# Predictions of a model fitted to DFT for real and hypothetical materials

With ML-r2SCAN, we obtain for a crystalline Au₃Cu gate on a-SiO₂ (remark: a learned potential made the glass) a unrelaxed work of separation of 0.11 J/m².